Formula; Symmetry; System; Theory; E_vac − E_VBM [eV]
Tl4TiO4; P4/mbm; (301) surface, from the bulk band edges; ML-DFT (r2SCAN); 4.77
Sr5Li6Ge3B6O23; Imma; (114) surface; ML-r²SCAN+rVV10; 5.33